compound	method	work of separation without relaxation [J/m²]
NbC(100)/1L-MoSe2 junction	ML-r2SCAN+rVV10	0.7
monolayer PtTe2 on Nb2CS2	ML-r2SCAN+rVV10	0.4
monolayer GaSe on AuIn2(111)	ML-r2SCAN+rVV10	0.3
TaSe2/1L-PdSe2 junction	ML-r2SCAN+rVV10	0.3
VN(100)/1L-SnSe2 junction	ML-r2SCAN+rVV10	0.9
monolayer HfS2 on RhTe2	ML-r2SCAN+rVV10	0.3
monolayer MoTe2 on Tl(10-10)	ML-r2SCAN+rVV10	0.4
Ag(110)/1L-PdS2 junction	ML-r2SCAN+rVV10	0.8